Estimated by a model fitted to DFT

According to estimated HSE06, a complex of Te substituting for C and N substituting for C (Te_C–N_C) in 4H-SiC (space group P63mc, no. 186) has a complex binding energy (N_C^{•} + Te_C^{×} ⇌ (N_C-Te_C)^{•}, energy cost of separating the pair) of 0.39 eV.
At the ML-estimated HSE06 level, Sn on B's site next to interstitial Li in h-BN (space group P63/mmc) shows a complex binding energy (Sn_B′ + Li_i^{•} ⇌ (Sn_B-Li_i)^{×}, energy cost of separating the pair) of 2.42 eV.
At the ML-predicted HSE06 level, a complex of Mn substituting for Ca and Mg substituting for Ca (Mn_Ca–Mg_Ca) in α-CaF2 (remark: shallow levels aren't counted) shows a trap level E_t − E_v (2+/3+) of 0.27 eV.
According to ML-predicted HSE06, a complex of the F interstitial and Ge substituting for In (F_i–Ge_In) in InGaZnO4 (space group P2/m, no. 10) (an ordered alloy) (remark: shallow levels aren't counted) has a trap level E_t − E_v (0/+) of 0.62 eV.
According to ML-predicted HSE06, a complex of the H interstitial and C substituting for O (H_i–C_O) in α-quartz GeO2 (space group P3121, no. 152) (remark: shallow levels aren't counted) has a trap level E_t − E_v (+/3+) of 1.42 eV.
According to surrogate HSE06, a complex of Ge substituting for Al and Fe substituting for Al (Ge_Al–Fe_Al) in alpha-Al2O3 has a complex binding energy (Fermi energy at the valence band edge, energy cost of separating the pair) of -0.96 eV.
At the ML-estimated HSE06 level, a complex of the Cu interstitial and the C interstitial (Cu_i–C_i) in β-Ga2O3 shows a complex binding energy (C_i^{••} + Cu_i^{•} ⇌ (C_i-Cu_i)^{•••}, energy cost of separating the pair) of -0.34 eV.
At the surrogate r2SCAN level, the Sc–vacancy pair moving on the Co sublattice in CoSi2 (space group Fm-3m, no. 225) (fluorite-type) shows a migration barrier of 2.72 eV.
At the estimated HSE06 level, a complex of W substituting for Hf and Si substituting for O (W_Hf–Si_O) in monoclinic HfO2 (space group P21/c, no. 14) (remark: shallow levels aren't counted) shows a trap level E_t − E_v (6+/8+) of 1.46 eV.
At the ML-HSE06 level, Cl on Se's site next to Ti on W's site in 2H-WSe2 (space group P63/mmc) shows a complex binding energy (Fermi energy at the valence band edge, energy cost of separating the pair) of 0.82 eV.
According to ML-HSE06, a complex of Ca substituting for Ga and an As-on-Ga antisite defect (Ca_Ga–As_Ga) in GaAs has a complex binding energy (As_Ga^{••} + Ca_Ga′ ⇌ (As_Ga-Ca_Ga)^{•}, energy cost of separating the pair) of 0.7 eV.
According to surrogate HSE06, a complex of the Cl interstitial and Si substituting for O (Cl_i–Si_O) in monoclinic ZrO2 (space group P21/c, no. 14) (remark: shallow levels aren't counted) has a trap level E_t − E_v (3-/2-) of 4.18 eV.
According to ML-predicted HSE06, a complex of Ta substituting for Be and B substituting for Be (Ta_Be–B_Be) in wurtzite BeO (space group P63mc, no. 186) has a complex binding energy (B_Be^{•} + Ta_Be^{•} ⇌ (B_Be-Ta_Be)^{••}, energy cost of separating the pair) of -0.27 eV.
At the ML-HSE06 level, a complex of Cd substituting for Si and As substituting for Si (Cd_Si–As_Si) in zircon-type HfSiO4 shows a complex binding energy (Fermi energy at the conduction band edge, energy cost of separating the pair) of -1.64 eV.
At the ML-estimated HSE06 level, Ru migration by the interstitial mechanism in LiTaO3 (space group R3c) (rhombohedral, charge 0) shows a migration barrier of 1.41 eV.
At the surrogate HSE06 level, a complex of Na substituting for Mo and Ga substituting for S (Na_Mo–Ga_S) in 2H-MoS2 shows a complex binding energy (neutral defects, energy cost of separating the pair) of 2.21 eV.